Rough figures, taken from calculations and perturbed at random

3C-SiC, substitutional B on the C sublattice next to a C vacancy | approximate HSE06 | +1/0 level below the conduction band minimum 0.34 eV
diamond cubic Si in Fd-3m, C_Si-In_Si pair | approximate HSE06 | distance of the 0/-1 level below the conduction band 0.97 eV
HfZrO4 in Pc, nearest-neighbour configuration of a single La atom replacing Zr and a single W atom replacing Hf, an ordered alloy | approximate HSE06 (remark: some electrons of La_Zr–W_Hf(-4) may be the host's own; some electrons of La_Zr–W_Hf(-5) may be the host's own; La_Zr–W_Hf(-5) may not be converged) | E_C − ε(-4/-5) 0.43 eV
monoclinic ZrO2, Sr_Zr substitutional defect as a nearest neighbour of Y substituting for Zr | approximate HSE06 (remark: the host may rearrange around Sr_Zr–Y_Zr(0); the host may rearrange around Sr_Zr–Y_Zr(-1)) | charge transition level (0/-1) below the conduction band minimum 4.7 eV
monoclinic Ga2O3, substitutional C on the O site as a nearest neighbour of the Ge-on-Ga substitution | approximate HSE06 | E_C − ε(0/-1) 0.3 eV